Surrogate-model predictions

{"compound": "c-BN(111)B/B6P(01-12) interface", "method": "estimated r2SCAN+rVV10", "separation work [J m⁻²]": 2.43}
{"compound": "R-3m CuInO2(01-12) on Fm-3m Tl2PtCl6(111)", "method": "estimated r2SCAN+rVV10", "separation work [J m⁻²]": 0.72}
{"compound": "Mg(10-10)/4H SiC(0001)B interface", "method": "estimated r2SCAN+rVV10", "remark": "this method failed a lab check: work of separation", "separation work [J m⁻²]": 2.94}
{"compound": "YB2(10-11)/PaN(111) interface", "method": "estimated r2SCAN+rVV10", "separation work [J m⁻²]": 2.78}
{"compound": "NbIr3(111)/monoclinic MoO2(100) interface", "method": "estimated r2SCAN+rVV10", "separation work [J m⁻²]": 2.79}
{"compound": "Ti(0001)/MoSi2(110) interface", "method": "estimated r2SCAN+rVV10", "separation work [J m⁻²]": 4.72}
{"compound": "Fm-3m Pt(110) on R-3m YOF(0001)", "method": "estimated r2SCAN+rVV10", "remark": "this method failed a lab check: work of separation", "separation work [J m⁻²]": 0.5}
{"compound": "PdSe2(001)/OsP2(101) interface", "method": "estimated r2SCAN+rVV10", "separation work [J m⁻²]": 1.29}